Machine-learning estimates, not calculations

ML-r²SCAN+rVV10 run on Pnma GeS(100) on I4/mcm RbN3(001) finished: work of separation = 0.22 J/m²